Surrogate-model predictions

* BaO2 (001) [I4/mmm]/LaCuOS (101) [P4/nmm]: surrogate r2SCAN+rVV10 work of interfacial separation 0.79 J/m^2
* Pm-3m NiAl(110) on Pbam Ti9Se2(100): surrogate r2SCAN+rVV10 work of interfacial separation 3.5 J/m^2
* Sr2TiO4 (001) [I4/mmm]/LaTaO4 (001) [P21/c]: surrogate r2SCAN+rVV10 work of interfacial separation 1.11 J/m^2
* As2Te3 (001) [C2/m]/Sb2Se3 (100) [Pnma]: surrogate r2SCAN+rVV10 work of interfacial separation 0.22 J/m^2
* Ti2N (110) [P42/mnm]/BaTe2 (100) [I4/mcm]: surrogate r2SCAN+rVV10 (remark: this method failed a lab check: work of separation) work of interfacial separation 2.61 J/m^2
* Pm-3m HfRu(110) on Fm-3m CsF(100): surrogate r2SCAN+rVV10 (remark: this method failed a lab check: work of separation) work of interfacial separation 0.84 J/m^2
* Cu3TaTe4 (100) [P-43m]/Ba2MgWO6 (100) [Fm-3m]: surrogate r2SCAN+rVV10 work of interfacial separation 0.97 J/m^2
* Ir (110) [Fm-3m]/Al (100) [Fm-3m]: surrogate r2SCAN+rVV10 work of interfacial separation 5.44 J/m^2
* Ti2AlN (0001) [P63/mmc]/Ba3Nb2O8 (01-12) [R-3m]: surrogate r2SCAN+rVV10 (remark: this method failed a lab check: work of separation) work of interfacial separation 1.26 J/m^2
* NdZn (110) [Pm-3m]/CoPt (001) [P4/mmm]: surrogate r2SCAN+rVV10 work of interfacial separation 3.81 J/m^2
* P6/mmm LaZn5(0001) on Pm-3m YbPd(111): surrogate r2SCAN+rVV10 work of interfacial separation 2.97 J/m^2
* HfIr3 (110) [Pm-3m]/Ti5Se4 (100) [I4/m]: surrogate r2SCAN+rVV10 work of interfacial separation 3 J/m^2
* Pm-3m ScPd3(100) on P63/mmc Zn(0001): surrogate r2SCAN+rVV10 work of interfacial separation 3.01 J/m^2
* TiW (110) [Fd-3m] [bcc (110)]/Pd2Si (10-10) [P-62m]: surrogate r2SCAN+rVV10 work of interfacial separation 4.32 J/m^2
* Hf3Ge2 (111) [P4/mbm]/YSi (001) [Cmcm]: surrogate r2SCAN+rVV10 work of interfacial separation 2.59 J/m^2
* VN (100) [Fm-3m]/HfH2 (101) [I4/mmm]: surrogate r2SCAN+rVV10 work of interfacial separation 2.54 J/m^2
* R-3m RbTbS2(10-14) on Fm-3m NaBr(110): surrogate r2SCAN+rVV10 work of interfacial separation 0.43 J/m^2
* FeAl6 (001) [Cmcm]/AgCu2PS4 (010) [Pmn21]: surrogate r2SCAN+rVV10 (remark: this method failed a lab check: work of separation) work of interfacial separation 1.5 J/m^2
* MgS (100) [Fm-3m]/Cu2ZnGeS4 (001) [I-42m]: surrogate r2SCAN+rVV10 work of interfacial separation 0.82 J/m^2
* YH2 (110) [Fm-3m]/TiC (100) [Fm-3m]: surrogate r2SCAN+rVV10 work of interfacial separation 1.83 J/m^2
* Ta (110) [Im-3m]/Cu (110) [Fm-3m]: surrogate r2SCAN+rVV10 work of interfacial separation 3.86 J/m^2
* CuPd (110) on rock salt-type ZrC (110): surrogate r2SCAN+rVV10 (remark: this method has passed no lab check, and failed one on pairs that react) work of separation (WoS) 3.93 J/m^2
* ScPtSb (110) [F-43m]/CuInO2 (01-12) [R-3m]: surrogate r2SCAN+rVV10 work of interfacial separation 1.86 J/m^2
* PdCoO2 (0001) [R-3m]/HfO2 (101) [P42/nmc]: surrogate r2SCAN+rVV10 (remark: this method failed a lab check: work of separation) work of interfacial separation 2.27 J/m^2
* PtSi (101) [Pnma]/AgInS2 (101) [I-42d]: surrogate r2SCAN+rVV10 (remark: this method failed a lab check: work of separation) work of interfacial separation 1.21 J/m^2
* Pb (111) on γ-LiAlO2-type LiAlO2 (100): surrogate r2SCAN+rVV10 (remark: this method failed a lab check: a work of adhesion's change between two substrates) work of separation (WoS) 0.35 J/m^2
* Cmcm ZrSi2(001) on Fm-3m PbF2(111): surrogate r2SCAN+rVV10 (remark: this method failed a lab check: work of separation) work of interfacial separation 1.18 J/m^2
* Be(0001) on Ti-ended Ti2GaC(0001) (211 MAX structure): surrogate r2SCAN+rVV10 (remark: this method has passed no lab check, and failed one on pairs that react) work of separation (WoS) 4.38 J/m^2
* PtTe2 (0001) [P-3m1]/MoTe2 (001) [P21/m]: surrogate r2SCAN+rVV10 work of interfacial separation 0.34 J/m^2
* ZrSi (001) [Cmcm]/MgBe2N2 (0001) [P-3m1]: surrogate r2SCAN+rVV10 (remark: this method failed a lab check: work of separation) work of interfacial separation 1.03 J/m^2
* R-3c Ni3C(10-14) on Fm-3m SrSe(100): surrogate r2SCAN+rVV10 (remark: this method failed a lab check: work of separation) work of interfacial separation 1.56 J/m^2
* Pm-3m TaIr3(111) on Fm-3m LaSb(100): surrogate r2SCAN+rVV10 work of interfacial separation 2.5 J/m^2